Approximate values from a learned model for possibly hypothetical materials (not calculations):

We ran ML-r²SCAN+rVV10 with HSE06 band edges on Pnma LaYO3(110) on Fm-3m Li2O(111) and found that its hole barrier from LaYO3 into Li2O is -0.07 eV.
When a-W22.8B2.2Li2.2O72.8 is calculated with ML-r²SCAN+rVV10 (remark: a learned potential made the glass), the modulus of elasticity is 38.1 GPa.
We ran ML-r²SCAN on Y2RhIrGa (space group Imm2, No. 44) and found that its enthalpy of formation is -0.95 eV atom⁻¹.
When cubic cadmium selenide (110) grown on tetragonal Rb2CaH4 (001) is calculated with ML-r²SCAN+rVV10 with HSE06 band edges, the hole barrier from CdSe into Rb2CaH4 is 0.90 eV.
We ran ML-r²SCAN with HSE06's shift on a-Al32.2Nb2.3Hf1.9Si1.9O61.7 (remark: a learned potential made the glass; this method failed a lab check) and found that its predicted Eg (Tauc) is 4.65 eV.
When ordered V2W2.5Mo0.5 (space group C2/m, No. 12) is calculated with ML-r²SCAN, the elastic shear modulus is 90 GPa.
When cubic magnesium sulfide (100) grown on hexagonal InGaO3 (0001) is calculated with ML-r²SCAN+rVV10 with HSE06 band edges, the hole barrier from MgS into InGaO3 is 1.96 eV.
When the (210) face of LaSm2Sn2Au6O (space group Pm, No. 6) is calculated with ML-RPBE, the energy of adsorption of CO (GGA-RPBE) is -0.50 eV.
When MoNi3 in contact with O-terminated diamond (111) is calculated with ML-r²SCAN with HSE06 band edges (remark: this method failed a lab check), the Schottky barrier to the conduction band is 3.60 eV.
When the (001) face of Ca3Mg3CuAg2 (space group Immm, No. 71) is calculated with ML-r²SCAN, the F adsorption energy (r2SCAN) is -2.98 eV.
When Rb12Ce4As7PO32 (space group P-3m1, No. 164) (calculated at 300 K) is calculated with ML-r²SCAN+U, the lattice thermal conductivity without isotope scattering is 0.82 W/(m K).
We ran ML-r²SCAN on a dilute Ir solute in Cr (space group Fm-3m) and found that its solution energy E_sol (elemental solute reference) is -0.20 eV.
We ran ML-r²SCAN on Na4ZrS4 (space group I-42m, No. 121) and found that its ε(0) is 6.6.
When Dy2Sc3Ga2Au2 (space group Cm, No. 8) is calculated with ML-r²SCAN, the intrinsic resistivity at 300 K is 122 μΩ-cm.
We ran ML-r²SCAN with HSE06 band edges on the Te_Cu defect in CuBe2GaTe4 (space group Pmn21, No. 31) (remark: further charges may be stable) and found that its donor level (+/0) above Ev is 0.54 eV.
When SrV2Te9 (space group Cmcm) is calculated with ML-PBEsol+SOC, the intrinsic resistivity at 300 K is 111 μΩ-cm.
When dilute-limit W incorporation in Nb (space group P63/mmc, No. 194) is calculated with ML-r²SCAN, the solution energy E_sol (elemental solute reference) is 0.12 eV.
When the (0001) face of Bi3ZnSe2 (space group P-3m1, No. 164) is calculated with ML-r²SCAN+rVV10, the surface energy σ is 0.21 J m-2.
When amorphous Y48Zr44Al8 oxide is calculated with ML-r²SCAN with HSE06's shift (remark: a learned potential made the glass; this method failed a lab check), the predicted Eg (Tauc) is 5.30 eV.
We ran ML-r²SCAN+rVV10 on BaPbSn2 (space group Cmcm, No. 63) and found that its ωp is 3.90 eV.
When the P_Se defect in ordered AgInSe0.5S1.5 (space group C2, No. 5) is calculated with ML-r²SCAN+rVV10 with HSE06 band edges (remark: further charges may be stable), the acceptor ionization energy (0/-) is 0.79 eV.
When a hexagonal zirconium (0001)/monoclinic lanthanum oxyorthosilicate (10-1) Schottky contact is calculated with ML-r²SCAN+rVV10 with HSE06 band edges (remark: this method failed a lab check), the Schottky barrier to the conduction band is 1.63 eV.
We ran ML-r²SCAN on Sc4RhPt2 (space group R-3m, No. 166) and found that its bulk elastic modulus is 121 GPa.
When ZrAlInS4 (space group R-3, No. 148) (calculated at 300 K) is calculated with ML-r²SCAN, the lattice thermal conductivity without isotope scattering is 1.11 W/(m K).